Surrogate-model predictions

crystal & space group & case & functional & remark & result \\
\hline
monoclinic HfO2 & P21/c & F interstitial in the first coordination shell of one Nb atom in place of a host Hf atom & ML-predicted HSE06 & shallow levels aren't counted & transition level above valence band (+1/0) 0.9 eV \\
α-Al2O3 & R-3c & Te-on-O substitution next to La occupying one Al site & estimated HSE06 & - & complex binding energy, La_Al(0) + Te_O(+2) → La_Al–Te_O(+2) 1.37 eV \\
4H-CSi & - & Ag replacing C adjacent to vanadium replacing C & ML-predicted DFT-HSE06 & - & association energy (positive means attraction) for neutral pair from neutral constituents 2.01 eV \\